Estimates, from a fitted model

For each compound: ML-estimated Debye temperature [K]; ML-estimated modulus of rigidity [gigapascals]
Li4Y3Si4 | 463, 52
SrZn10Ir2 | 294, 46.7
MnSi3Ge3C | 429, 64
CoAl2Se4 | 252, 22.6
HfBe3Ga2Si7O22 | 666, 70
V2Cu4O9 | 415, 39.2
Cu1.08Mn0.465Co0.465As0.99 (P4/nmm) | 273, 40.0
Ni0.7Ga0.3 | 387, 65
Ba3ZnSnO6 | 326, 46.5
Ga4C3 (R-3m) | 524, 91
AlCrAs2Pb2O10 | 330, 34.2
Ti2PbC0.95S0.05 | 378, 74
TaZrSn | 245, 54
ordered Mg0.5Zn0.5TiS3 | 352, 29.0
ZrNi2Pb | 235, 42.1
Er3Br2Ga | 216, 27.8
Be8Cu5 | 647, 84
Al2SnO5 | 647, 92
Mg2Zr2CoAs2O10 | 471, 52
Sc2Se3 | 297, 33.8
Zn2CuNiSe4 | 236, 21.0
SiW3 | 435, 163
Ce4Sb2Pb (I-43d) | 182, 28.2
LaPt0.35Si1.65 | 340, 51